Machine-learning estimates for possibly hypothetical materials.

[ML-r2SCAN meta-GGA] tetragonal calcium platinum phosphide CaPtP₃ in No. 107: shear modulus = 37 GPa
[ML-r²SCAN with HSE06 band edges] orthorhombic sodium thallium tantalum oxide NaTlTa₂O₇ in No. 74, V_Tl center (remark: further charges may be stable): transition level above valence band (0/-1) = 1.1 eV
[ML-HSE06 hybrid DFT] amorphous Si₂₀.₄Al₁₀.₂Ti₅.₈O₅₅.₃N₈.₃ (remark: a learned potential made the glass): predicted gap with tail states = 3.5 eV
[an ML model of a dielectric-dependent hybrid + spin-orbit coupling] Ba0.5Ca0.5SnO3/Sr0.5Pb0.5TiO3 on La0.5Bi0.5ScO3(001) (remark: this method failed a lab check): hole barrier from the first layer into the second = -1.7 eV
[ML-r2SCAN meta-GGA] ReO₃/O-terminated diamond(100) interface: interface energy = -2.9 J/m²
[ML-r²SCAN+rVV10 with HSE06 band edges] film of Bi(0001) on rock salt-type NaCl(110): electron barrier = 3.1 eV
[ML-r²SCAN+rVV10] amorphous Sr69Y31 oxide (remark: a learned potential made the glass): Young's modulus = 62 GPa
[ML-r²SCAN+rVV10 with HSE06 band edges] Zn4Te3S in Pmm2, S on Zn's site, in the growth that favours it most (remark: further charges may be stable): formation energy with Fermi level in mid gap = 2.5 eV
[ML-r2SCAN meta-GGA] monoclinic lanthanum gadolinium iron oxide LaGdFe₂O₆(011) in No. 6: ionization energy = 4.9 eV
[ML-r2SCAN meta-GGA] Zr4N in Pm-3m, (110) surface: surface energy = 2.0 J/m2
[ML-r²SCAN+U] MgCoO3 in P2221: mean electron mass = 6 m_e
[ML-r2SCAN meta-GGA] monoclinic barium iridium germanide Ba₂Ir₂Ge(001) in No. 15: adsorption energy of O by r2SCAN = -1.3 eV
[ML-HSE06 hybrid DFT] trigonal POF₃ in No. 164: electronic permittivity = 1.9
[ML-HSE06 + spin-orbit coupling] AlAsSb (50% Sb)/InAlAs (50% In) heterojunction grown on GaAs(001) (remark: this method failed a lab check): hole barrier from the first layer into the second = 0.3 eV
[ML-r2SCAN meta-GGA] YSi/AlGaN₂(0001̄) interface: interface energy = 0.5 J/m²
[ML-r2SCAN meta-GGA] BaVTi2 in Fm-3m, neutral Ti vacancy, Ti-rich: defect formation energy = 0.9 eV